Estimates, from a fitted model

For each compound: ML-estimated fundamental band gap [eV]; ML-estimated highest zone-center phonon frequency [wavenumbers]; ML-estimated high-frequency dielectric constant; ML-estimated Debye temperature [K]
Cu2CdSn0.08Ge0.92S4, 1.93 389 6.9 296
SrCr0.85Mo0.15P2O8, 2.10 1215 3.29 460
InAgTe3Se2, 0.98 213 12.5 157
LiSbTe1.9S0.1 (space group Fm-3m), 0.32 265 18.5 180
Cu2Mo3O8, 0.56 757 11.3 466
InTeRhO6, 2.28 728 4.62 448
Na2TiAg2S4, 2.07 429 5.3 231
Hg2As1.48Sb0.52Se5 (space group P21), 1.51 274 10.3 144
P0.7As0.3SI, 2.11 575 6.3 142
SrHf0.97Fe0.03O3, 4.63 786 3.95 476
Sr3Si0.04Ge0.96Sb2Se8, 1.11 309 8.1 198
BP0.07Sb0.93, 1.41 693 10.7 479
Sr2Pb0.7Ba0.3O4, 2.21 609 3.95 334
Nd0.4Bi1.6O3 (space group P21/c), 2.57 603 5.8 255
Ga0.03In0.97N, 0.96 598 6.9 391
AgIn3As2S2, 0.76 306 8.7 212
Ba3GdScS6, 2.60 354 5.6 261
As0.8P0.2, 0.36 365 14.4 242
AgBiBaSe3, 0.98 172 9.9 181
SrYBO4 (space group Pnma), 6.10 1337 3.19 461
KSnAsS4, 2.11 400 5.3 195
Sr2BiAsO6, 3.26 814 3.61 306
Li1.4Ag0.6CdSnS4, 2.36 408 4.92 247
Li3N3W, 2.77 946 4.82 419